Surrogate-model predictions

Pm-3m Pd3Sn(111) on P-3m1 MgBr2(0001); ML-predicted r2SCAN+rVV10 (remark: this method failed a lab check: work of separation); ideal work of separation: 0.38 J m-2
Ga2O3 (0001) [R-3c] with a TiTe2 (0001) [P-3m1] overlayer; ML-predicted r2SCAN+rVV10 (remark: this method failed a lab check: work of separation); ideal work of separation: 0.37 J m-2
MgSb2O6 (001) [P42/mnm] with a SiO2 (01-11) [P3221] overlayer; ML-predicted r2SCAN+rVV10; ideal work of separation: 2.17 J m-2
Pnma IrSi(011) on P63/mmc Ti2AlC(0001); ML-predicted r2SCAN+rVV10; ideal work of separation: 4.6 J m-2